## CsK2Rh3F12 (R-3m)
ML-r²SCAN shifted to the HSE06 gap results
n(E ⊥ c) at 589 nm: 1.7